# ML estimates for known or invented materials (not simulated directly)

Calculations on substitutional oxygen on the phosphorus site (O_P) in SiP in Cmc2₁, no. 36 with ML-r²SCAN+rVV10 with HSE06 band edges (remark: further charges may be stable) yield a transition level below conduction band (+1/0) of 1.2 eV.